Estimated by a model fitted to DFT

Fe interstitial migration in SiC (F4̄3m, no. 216) (3C, 1+ charge state) was studied in ML-predicted r²SCAN, where its migration barrier equals 2.14 eV.

A Cl substitutional on N neighboring a B substitutional on Ga in GaN was studied in ML-HSE (remark: shallow levels aren't counted), where its (+2/0) defect level above the top of the valence band equals 2.94 eV.

Within ML-HSE, N on Si's site next to interstitial Cu in diamond cubic Si (Fd-3m) is found to have an Eb for N_Si⁻¹ + Cuᵢ⁺¹ -> (N_Si-Cuᵢ)⁰ (> 0 is attractive) of 1.51 eV.

Within ML-HSE, a La substitutional on Ti neighboring a C substitutional on O in anatase (TiO₂) (remark: shallow levels aren't counted) is found to have a (0/-1) defect level above the top of the valence band of 3.52 eV.

A Li substitutional on Hf neighboring a Ca substitutional on Hf in m-HfO₂ was studied in estimated HSE, where its Eb for Ca_Hf⁰ + Li_Hf⁻¹ -> (Ca_Hf-Li_Hf)⁻¹ (> 0 is attractive) equals 1.34 eV.

Ta migration by the interstitial mechanism in HfZrO4 (Pc) (ordered ferroelectric, charge +5) was studied in ML-HSE, where its migration barrier equals 2.54 eV.

Within ML-HSE, an interstitial Fe atom neighboring a Zn substitutional on B in hexagonal BN is found to have an Eb for Zn_B⁰ + Feᵢ⁺¹ -> (Zn_B-Feᵢ)⁺¹ (> 0 is attractive) of 2.52 eV.

Nb interstitial migration in C (Fd3̄m, no. 227) (diamond-cubic, 2+ charge state) was studied in surrogate r²SCAN, where its migration barrier equals 2.88 eV.